Estimated by a model fitted to DFT

hexagonal Co (0001)/Hf$_{3}$Al$_{3}$C$_{5}$ (0001) interface by ML-r2SCAN+rVV10 -> work of interfacial separation 3.5 J/m^2
KBr (100)/Sc$_{4}$C$_{3}$ (100) interface by ML-r2SCAN+rVV10 -> work of interfacial separation 0.59 J/m^2
P63/mmc VP(10-10) on R-3m MoB2(10-14) by ML-r2SCAN+rVV10 -> work of interfacial separation 2.56 J/m^2
Fm-3m LiF(100) on Pnnm OsP2(101) by ML-r2SCAN+rVV10 -> work of interfacial separation 0.28 J/m^2